β-Al0.5Ga1.5O3/β-Al0.75In0.25GaO3 on β-Al0.25In0.25Ga1.5O3(−201) / an ML model of a dielectric-dependent hybrid with spin–orbit coupling (remark: this method failed a lab check) / ΔE_v (β-Al0.5Ga1.5O3 relative to β-Al0.75In0.25GaO3) 0.0 eV